the Zr5Si3/O-terminated diamond (110) contact was studied in ML-r2SCAN with HSE06 band edges (remark: this method failed a lab check), where its electron barrier equals 3.1 eV.
Within ML-r2SCAN+U, TaZrMn2O8 [Cmmm, orthorhombic] is found to have an energy of formation of -2.7 eV per atom.
Within ML-r²SCAN, crystalline Hf3VC4 on amorphous HfO2 (remark: a learned potential made the glass) is found to have a unrelaxed work of separation of 1.9 J/m².
the InAs0.3125P0.6875/In0.125Ga0.875As heterojunction, (001) orientation, at the in-plane lattice constant of InP was studied in ML-HSE06 + spin-orbit coupling (remark: this method failed a lab check), where its hole barrier from the first layer into the second equals -0.4 eV.
Within ML-r²SCAN, Pd4BiZr2Mg2Hf3 [P-1, triclinic] is found to have a bulk modulus of 113 GPa.
Al2SeF4 [Cmcm, orthorhombic] was studied in ML-r2SCAN+rVV10, where its mean electron mass equals 0.5 electron masses.
Within ML-r2SCAN+rVV10, Li3H3C4N4O5 [C2/c, monoclinic] is found to have an estimated band gap of 4.6 eV.
SbH2Br2 [R-3m, rhombohedral] was studied in ML-r2SCAN+rVV10, where its estimated band gap equals 1.7 eV.
AlAcH6 [R-3m, rhombohedral] was studied in ML-r²SCAN, where its mean lattice thermal conductivity with one isotope of each element at 300 K by the Boltzmann equation in r2SCAN equals 9 W/(m K).
Ta2Ca3Na2O9 [P-1, triclinic] was studied in ML-r²SCAN, where its electronic permittivity equals 3.5.
Within ML-r2SCAN+rVV10, LiCl (100) (Fm-3m) with a Cs2P3 (001) (Fmmm) overlayer (remark: this method failed a lab check) is found to have a work of separation of 0.1 J/m².
Co8Zn7BeTe4S28 [C2/c, monoclinic] was studied in ML-HSE06, where its electronic permittivity equals 9.